Within ML-r2SCAN with HSE06 band edges, Rh vacancy in TiMnRhSi (space group F-43m) (remark: further charges may be stable) is found to have a charge-state transition level (+1/0) referenced to the VBM of 0.39 eV.

Within ML-DD-RSH-CAM, an Ag vacancy defect in AgIn2SbTe2 (space group I-4m2, no. 119) (remark: further charges may be stable) is found to have a charge-state transition level (+1/0) referenced to the VBM of 0.01 eV.

Within ML-r2SCAN+rVV10 with HSE06 band edges, Sn substituting for In in indium(III) antimonide (InSb) (space group F-43m, no. 216) (remark: further charges may be stable) is found to have a charge-state transition level (+1/0) referenced to the VBM of 0.36 eV.

Interstitial O in Zn2Se4O7 (space group I-42d, no. 122) was studied in ML-r2SCAN with HSE06 band edges (remark: further charges may be stable), where its charge-state transition level (+1/0) referenced to the VBM equals 0.84 eV.

Within ML-DD-RSH-CAM, Mg on Bi's site in BiMg3O5 (space group P1) (remark: further charges may be stable) is found to have a charge-state transition level (+1/0) referenced to the VBM of 1.03 eV.

La on Ca's site in Ca3Ga2P4 (space group C2/c) was studied in ML-r2SCAN with HSE06 band edges (remark: further charges may be stable), where its charge-state transition level (+1/0) referenced to the VBM equals 1.53 eV.

An O vacancy defect in caesium tantalate (CsTaO3) (space group C2/m, no. 12) was studied in ML-r2SCAN with HSE06 band edges (remark: further charges may be stable), where its charge-state transition level (+1/0) referenced to the VBM equals 4.19 eV.

Interstitial O in barium indium oxide (Ba2In2O7) (space group Imma, no. 74) was studied in ML-HSE06 (remark: further charges may be stable), where its charge-state transition level (+1/0) referenced to the VBM equals 0.56 eV.

Within ML-r2SCAN with HSE06 band edges, a P-on-Si antisite in BeSiP2 (space group Pna21, no. 33) (remark: further charges may be stable) is found to have a charge-state transition level (+1/0) referenced to the VBM of 1.62 eV.

Within ML-r2SCAN with HSE06 band edges, In at an interstitial site in lithium tantalum niobium oxide (Li2TaNbO6) (space group R3, no. 146) (remark: further charges may be stable) is found to have a charge-state transition level (+1/0) referenced to the VBM of 4.42 eV.

Within ML-r2SCAN with HSE06 band edges, Ga on Sr's site in Sr3Ga2PN3 (space group C2/c) (remark: further charges may be stable) is found to have a charge-state transition level (+1/0) referenced to the VBM of 1.19 eV.

Ir substituting for W in ordered WSe0.5S1.5 (space group Pm, no. 6) was studied in ML-r2SCAN+rVV10 with HSE06 band edges (remark: further charges may be stable), where its charge-state transition level (+1/0) referenced to the VBM equals 0.12 eV.

Within ML-r2SCAN+rVV10 with HSE06 band edges, Ti substituting for Si in silicon disulfide (SiS2) (space group P21/c, no. 14) (remark: further charges may be stable) is found to have a charge-state transition level (+1/0) referenced to the VBM of 0.03 eV.

Interstitial H in MnP4 (space group Cc) was studied in ML-r2SCAN with HSE06 band edges (remark: further charges may be stable), where its charge-state transition level (+1/0) referenced to the VBM equals 1.02 eV.

Within ML-HSE06, interstitial W in InWN3 (space group C2/c) (remark: further charges may be stable) is found to have a charge-state transition level (+1/0) referenced to the VBM of 2.29 eV.

Within ML-r2SCAN with HSE06 band edges, H at an interstitial site in gallium(III) oxide (Ga2O3) (space group C2/m, no. 12) (remark: further charges may be stable) is found to have a charge-state transition level (+1/0) referenced to the VBM of 4.16 eV.

A C vacancy defect in aluminum tin carbide (Al4SnC4) (space group P63mc, no. 186) was studied in ML-DD-RSH-CAM (remark: further charges may be stable), where its charge-state transition level (+1/0) referenced to the VBM equals 1.42 eV.

Gd substituting for Na in sodium phosphide (Na2P) (space group C2/m, no. 12) was studied in ML-r2SCAN with HSE06 band edges (remark: further charges may be stable; 4f levels left out), where its charge-state transition level (+1/0) referenced to the VBM equals 0.74 eV.

Tm substituting for Ca in Ca2SiSe4 (space group Pnma, no. 62) was studied in ML-DD-RSH-CAM (remark: further charges may be stable; 4f levels left out), where its charge-state transition level (+1/0) referenced to the VBM equals 3.59 eV.

Vanadium substituting for Ca in calcium sodium bismuth oxide (Ca2NaBiO4) (space group Fmm2, no. 42) was studied in ML-HSE06 (remark: further charges may be stable), where its charge-state transition level (+1/0) referenced to the VBM equals 1.77 eV.

F substituting for Te in Mg3TeSe2 (space group Cc, no. 9) was studied in ML-HSE06 (remark: further charges may be stable), where its charge-state transition level (+1/0) referenced to the VBM equals 2.59 eV.

Na substituting for Ca in calcium metavanadate (CaV2O6) (space group C2/m, no. 12) was studied in ML-HSE06 (remark: further charges may be stable), where its charge-state transition level (+1/0) referenced to the VBM equals 0.76 eV.

Within ML-r2SCAN with HSE06 band edges, a Ge vacancy defect in Ag2MgGeSe4 (space group I-4, no. 82) (remark: further charges may be stable) is found to have a charge-state transition level (+1/0) referenced to the VBM of 0.67 eV.

Within ML-HSE06, H at an interstitial site in platinum monosulfide (PtS) (space group P42/m, no. 84) (remark: further charges may be stable) is found to have a charge-state transition level (+1/0) referenced to the VBM of 1.23 eV.